Surrogate-model predictions

We ran ML-r2SCAN+rVV10 on Pt(111) grown on Nb3B4(001) and found that its separation work is 5.4 J/m^2.
We ran ML-r2SCAN+rVV10 on BaSnO3(110) grown on Cs2SnCl6(110) and found that its separation work is 0.3 J/m^2.
We ran ML-r2SCAN+rVV10 on Cu2GeTe3(121) grown on V8N(100) and found that its separation work is 3.1 J/m^2.
We ran ML-r2SCAN+rVV10 on Hf5Si3(0001) grown on GaP(111)A (remark: this method failed a lab check: work of separation) and found that its separation work is 3.1 J/m^2.